Surrogate-model predictions

According to ML-HSE06, the As_P–Ga_P complex in indium monophosphide (remark: shallow levels aren't counted) has a (2+/+) level's depth below the conduction band minimum of 1.32 eV.
At the ML-estimated HSE06 level, the K_Mg–V_Mg complex in magnesium monoxide (remark: shallow levels aren't counted) shows a (2−/3−) level's depth below the conduction band minimum of 4.41 eV.
According to estimated HSE06, the Cd_Si–Ge_Zr complex in zircon-type ZrSiO4 (remark: shallow levels aren't counted) has a (2−/4−) level's depth below the conduction band minimum of 1.04 eV.
At the ML-HSE06 level, Ag on Cd's site next to S on Te's site in zinc-blende CdTe (F-43m) (remark: shallow levels aren't counted) shows a (0/−) level's depth below the conduction band minimum of 1.36 eV.
According to estimated HSE06, the P_Si–Mn_i complex in β-trisilicon tetranitride (remark: shallow levels aren't counted) has a (2+/+) level's depth below the conduction band minimum of 3.63 eV.
At the surrogate HSE06 level, the Mn_Sn–Na_Sn complex in cassiterite (tin(IV) oxide) (remark: shallow levels aren't counted) shows a (−/2−) level's depth below the conduction band minimum of 1.25 eV.
At the ML-predicted HSE06 level, the B_Al–K_i complex in aluminium nitride (remark: shallow levels aren't counted) shows a (+/−) level's depth below the conduction band minimum of 0.36 eV.
At the ML-predicted HSE06 level, the Mn_Ga–Ti_Ga complex in gallium mononitride (remark: shallow levels aren't counted) shows a (2+/+) level's depth below the conduction band minimum of 2.82 eV.
According to estimated HSE06, Ba on B's site next to Be on B's site in h-BN (P63/mmc) (remark: shallow levels aren't counted) has a (2+/+) level's depth below the conduction band minimum of 5.4 eV.
At the ML-estimated HSE06 level, the C_Ga–O_i complex in gallium monophosphide (remark: shallow levels aren't counted) shows a (+/−) level's depth below the conduction band minimum of 0.66 eV.
At the ML-estimated HSE06 level, the N_O–Sc_Ge complex in alpha-quartz germanium(IV) oxide (P3121, no. 152) (remark: shallow levels aren't counted) shows a (2+/+) level's depth below the conduction band minimum of 4.09 eV.
At the estimated HSE06 level, the N_O–Te_O complex in α-aluminum(III) oxide (R-3c, no. 167) (remark: shallow levels aren't counted) shows a (5+/4+) level's depth below the conduction band minimum of 7.84 eV.
At the ML-estimated HSE06 level, the Ge_Sc–N_O complex in C-type scandium sesquioxide (remark: shallow levels aren't counted) shows a (2+/0) level's depth below the conduction band minimum of 3.87 eV.
At the ML-HSE06 level, the Sc_Hf–Se_O complex in monoclinic hafnium(IV) oxide (P21/c, no. 14) (remark: shallow levels aren't counted) shows a (7+/5+) level's depth below the conduction band minimum of 5.24 eV.
At the estimated HSE06 level, Ge on Ti's site next to interstitial Be in rutile TiO2 (P42/mnm) (remark: shallow levels aren't counted) shows a (2+/+) level's depth below the conduction band minimum of 0.28 eV.
According to ML-HSE06, the K_Ga–Ni_i complex in beta-gallium sesquioxide (remark: shallow levels aren't counted) has a (+/0) level's depth below the conduction band minimum of 3.32 eV.